# A fitted model's guesses for real and hypothetical materials

When a tetragonal BiOF (001)/monoclinic Ta2O5 (100) heterostructure is calculated with ML-r2SCAN+rVV10 with HSE06 band edges, the band offset VBM(film) − VBM(substrate) is -0.20 eV.